Rough figures, taken from calculations and perturbed at random.

For the segregation energy at the deepest site for Cr in the Ti matrix (T = 450 K), the approximate r²SCAN value is about -0.36 eV.
Question: For substitutional Sb on Si site 2 (1 Ge and 3 Si neighbors) in layer 3 of the a-Ti0.33(Si,Ge)0.67/Si0.5Ge0.5 interface (sample 4), what is the segregation energy from the bulk in approximate HSE06 + spin-orbit coupling (Ansatz)? Answer: about -0.6 eV.
In the approximate HSE06 description of Ga on Hf's site next to Si on Hf's site in HfZrO4 (Pc, an ordered alloy), the metastable transition level below conduction band (-1/-2) is about 0.6 eV.
Note on N on O's site next to W on In's site in InGaZnO4 (P2/m, an ordered alloy) (remark: N_O–W_In(+5) is lower with its parts further apart; the host may rearrange around N_O–W_In(+5); N_O–W_In(+5) may not be converged): metastable transition level below conduction band (+5/+4) with approximate HSE06 is about 3.0 eV.
For the Mg-N pair (Mg(Cu)–N(O)) in cuprite (Cu2O) (remark: Mg_Cu–N_O(0) has rearranged away from the named sites), approximate HSE06 gives the binding energy (positive if they attract) (between neutral defects) as 1.85 eV.
For the hole barrier for Ni3N(10-11) (P6322) on a GeTe(110) (Fm-3m) substrate (remark: this method failed a lab check: a barrier's change between two metals on one substrate), the approximate r2SCAN+rVV10 with HSE06 band edges value is 0.03 eV.
For the Si0.5Ge0.5/Ge(001) interface (remark: the alloy is an ordered stand-in), approximate r²SCAN gives the valence band offset (Si0.5Ge0.5 less Ge) as about -0.01 eV.
Turning to the Al-Ta pair (Al(Hf)–Ta(Hf)) in polar orthorhombic HfO2 (Pca21, No. 29) (remark: some electrons of Al_Hf–Ta_Hf(-6) may be the host's own; Al_Hf–Ta_Hf(-6) may not be converged), the approximate HSE06 metastable transition level below conduction band (-6/-7) amounts to about -0.1 eV.
At the approximate r2SCAN (Ansatz, on a learned potential's structure, coarse mesh) level, the segregation energy per defect for a Σ5(210) grain boundary in Cu with C at interstitial site 1 (2-fold supercell) is -0.88 eV.
Approximate HSE06 | Sb in place of As or P at the interface of In0.5Ga0.5As on InP(001) (1.43×10¹⁴ per cm²) | segregation energy (from the interior of In0.5Ga0.5As) | 0.06 eV
For the segregation energy at the deepest site for Sr in Ru at 400 K, the approximate r²SCAN value is -2.5 eV.
For reference, the approximate r2SCAN with HSE06 band edges hole barrier for Zr2Cu deposited on 3C-SiC(110) (remark: this method failed its lab check) is about 1.73 eV.
The value we adopt for the approximate r²SCAN transition level above valence band (+1/0) of the Hf-Mg pair (Hf(In)–Mg(In)) in cubic In2O3 is about -0.11 eV.
